Surrogate-model predictions

We ran ML-r2SCAN+rVV10 on Fm-3m TbTe(100) on P63/mmc Re(10-11) and found that its separation work is 2.41 J m⁻².